Calculated results with some random noise added

* 3C-SiC, V_Si-V_Si pair: approximate HSE06 (remark: v_Si–v_Si(0) can rearrange into a lower defect; v_Si can rearrange into a lower defect) E_B (neutral) 0.24 eV